Estimates for ideal, clean interfaces

At the surrogate r2SCAN+rVV10 level, I4/mcm W5Si3(110) on Cmcm YGe(111) shows a separation work of 2.8 J/m^2.
At the surrogate r2SCAN+rVV10 level, NbP(001) (I4₁md) on Rb₂TeCl₆(100) (Fm3̄m) (remark: this method failed a lab check: work of separation) shows a separation work of 0.7 J/m^2.
According to surrogate r2SCAN+rVV10, Im-3m Nb(110) on Pm-3m MgAu(111) has a separation work of 2.9 J/m^2.
At the surrogate r2SCAN+rVV10 level, V₃Sn(111) (Pm3̄n) on Al₅C₃N(0001) (P6₃/mmc) (remark: this method failed a lab check: work of separation) shows a separation work of 2.6 J/m^2.
At the surrogate r2SCAN+rVV10 level, Na(110) (Im3̄m) on AlWO₄(201̄) (C2/m) (remark: this method failed a lab check: work of separation) shows a separation work of 1.7 J/m^2.
According to surrogate r2SCAN+rVV10, BaO₂(001) (I4/mmm) on ZnCN₂(110) (I4̄2d) has a separation work of 0.5 J/m^2.
According to surrogate r2SCAN+rVV10, RbLuO₂(0001) (R3̄m) on SrGd₂O₄(100) (Pnma) has a separation work of 1.2 J/m^2.
At the surrogate r2SCAN+rVV10 level, TaSe₃(001) (P2₁/m) on Nb₃Al₂C(110) (P4₁32) shows a separation work of 1.8 J/m^2.
According to surrogate r2SCAN+rVV10, Pt₂Si(100) (I4/mmm) on MnGa(001) (P4/mmm) has a separation work of 3.7 J/m^2.
According to surrogate r2SCAN+rVV10, CoSi₂(110) (Fm3̄m) on CaGe₂O₅(101̄) (P1̄) (remark: this method failed a lab check: work of separation) has a separation work of 2.1 J/m^2.
According to surrogate r2SCAN+rVV10, MoGe₂(101) (Pnma) on HfB₂(112̄0) (P6/mmm) has a separation work of 4.1 J/m^2.
At the surrogate r2SCAN+rVV10 level, Ca(111) bonded to RuB₂(110) (remark: this method has passed no lab check, and failed one on pairs that react) shows an ideal work of separation (W_sep) of 2.6 J/m^2.
At the surrogate r2SCAN+rVV10 level, CaWO₄(112) (I4₁/a) on BiO₂(111) (C2/c) shows a separation work of 1.2 J/m^2.
At the surrogate r2SCAN+rVV10 level, In₄Se₃(010) (Pnnm) on GaP(100) (F4̄3m) shows a separation work of 0.6 J/m^2.
According to surrogate r2SCAN+rVV10, NbGa₃(001) (I4/mmm) on Mg₂Si(111) (Fm3̄m) (remark: this method failed a lab check: work of separation) has a separation work of 1.5 J/m^2.
At the surrogate r2SCAN+rVV10 level, KF(100) (Fm3̄m) on Hf₂N₂S(011̄1) (P3̄m1) shows a separation work of 0.5 J/m^2.